Compound	Space group	Case	Functional	Remark	Result
Cd3PAt3	Pm, #6	-	ML-r2SCAN and r2SCAN+rVV10	-	static ε_r 10
NaEuCr2O8	I-4m2	-	ML-r2SCAN	-	electronic dielectric constant 4.1
amorphous Co0.7B0.13P0.17 alloy	-	-	ML-r2SCAN	a learned potential made the glass	formation energy -0.1 eV atom⁻¹
CsPb(HF2)3	R-3	-	ML-r2SCAN	-	effective mass (holes) 6 m0
SrDyAgTe3	Cmcm, #63	-	ML-r2SCAN+rVV10	-	E_form -1.4 eV atom⁻¹
BaGa2O2	P-31m, #162	-	ML-r2SCAN	-	predicted electronic band gap 0.0 eV
Pt5AgP2 (100)	Immm, #71	-	ML-r2SCAN	-	γ_surf 1.1 J/m^2
1L-InSe contacted by Rh (110)	-	-	ML-r2SCAN+rVV10 with HSE06 band edges	this method failed a lab check	electron Schottky barrier 0.7 eV
BAs	P4_2/mnm, #136	Cl in an interstitial position (Cl_i)	an ML model of the study of a defect (r2SCAN, against HSE06's band edges)	further charges may be stable	energy of formation of the defect with the Fermi energy at the gap centre, in the growth limit that favours it 5.0 eV
Sr3Co4Si4	I-43m	-	ML-r2SCAN, quasi-harmonic to first order	-	average linear CTE at 300 K (r2SCAN) 11 10⁻⁶/K
body-centered tetragonal In	-	dilute Ni impurity	ML-r2SCAN	-	solution energy relative to the elemental solute 0.9 eV
CsSbSe2	P-1, #2	-	ML-r2SCAN+rVV10	-	shear modulus 8 GPa
1L-α-In2Se3 (octahedral In down) contacted by NbC (100)	-	-	ML-r2SCAN+rVV10	-	work of separation without relaxation 0.9 J/m^2
Ni2CuAl2	C2/c	neutral Ni vacancy, Ni-rich	ML-PBEsol	-	E_f 1.4 eV
a-Ta0.69Bi0.31O2.19	-	-	ML-r2SCAN+rVV10	a learned potential made the glass	material density 8.1 g/cm3
CrB2/Si (110) interface	-	-	ML-r2SCAN	-	specific interface energy γ_i 1.2 J/m^2
ErPt3/6H-SiC (0001) interface	-	-	ML-r2SCAN with HSE06 band edges	this method failed a lab check; 4f levels left out	electron Schottky barrier 1.3 eV
Mg2BiTaO6	Fm-3m	-	ML-HSE06	-	predicted electronic band gap 3.8 eV
K2ScGaTe4	I-42m	-	ML-r2SCAN+rVV10	-	effective mass (holes) 0.8 m0
KSr4(AsO4)3	P-1, #2	-	ML-r2SCAN	-	predicted electronic band gap 4.6 eV
BaFe/amorphous ZrO2 stack	-	-	ML-r2SCAN	a learned potential made the glass; this method failed a lab check	effective work function 3.5 eV
C30H26N4S4	P-1, #2	N vacancy (V_N)	ML-DD-RSH-CAM	further charges may be stable	(0/−) thermodynamic transition level above the valence band edge 3.2 eV
CrAlV	Cmcm, #63	-	ML-r2SCAN	-	K_0 112 GPa
a-HfTaOxNy (Hf:Ta = 80:20, O:N = 50:50)	-	-	ML-r2SCAN with HSE06's shift	a learned potential made the glass; this method failed a lab check	predicted E_Tauc 3.2 eV